Values estimated by a neural network for known or invented materials.

| compound | space group | theory | highest plasma frequency ωp in any direction [eV] |
|---|---|---|---|
| RuOs4Mo | C2/m | ML-r²SCAN | 7.50 |